Surrogate-model predictions

Within ML-HSE06, Y on Ga's site next to interstitial vanadium (V, which isn't a vacancy) in zinc-blende GaSb (F-43m) is found to have a pairing energy for neutral defects (positive = bound) of 0.23 eV. The first-neighbour pair formed by C on the Hf sublattice and the Be-on-Hf substitution in monoclinic HfO2 was studied in surrogate HSE06, where its charge-neutral pair binding energy equals 1.53 eV. Within estimated HSE06, a single F atom replacing N with N at an interstitial site as its nearest neighbour in wurtzite GaN is found to have a charge-neutral pair binding energy of 2.71 eV. N on O's site next to Y on Ga's site in beta-Ga2O3 (C2/m) was studied in ML-predicted HSE06, where its binding energy of the complex formed via N_O(+2) + Y_Ga(0) → N_O–Y_Ga(+2) equals -0.4 eV. Within estimated HSE06, Y occupying one Ti site and Cl at a site normally held by O side by side in tetragonal SrTiO3 (remark: shallow levels aren't counted) is found to have a +1/0 charge-state transition energy above the VBM of 0.49 eV. Within ML-HSE06, Mg on Zn's site next to Y on In's site in InGaZnO4 (P2/m) (an ordered alloy) is found to have a binding energy (positive if they attract) (Fermi level at mid-gap) of 0.02 eV. N in interstitial configuration [-1] in hafnon, HfSiO4 was studied in surrogate r2SCAN, where its activation energy for migration equals 1.14 eV. Within ML-HSE06, a complex of an extra O atom between lattice sites and the Cu interstitial at nearest-neighbour separation in silicon is found to have a pair binding energy at total charge 0 of 0.24 eV.